Estimated by a model fitted to DFT

| Crystal | Theory | Remark | Work of separation per unit area [J/m2] |
|---|---|---|---|
| film of orthorhombic Ca2Si(011) on tetragonal Ba3SiO5(112) | ML-estimated r²SCAN+rVV10 | - | 1.58 |
| film of fcc Co(100) on orthorhombic SrHfO3(010) | ML-estimated r²SCAN+rVV10 | this method failed a lab check: work of separation | 1.39 |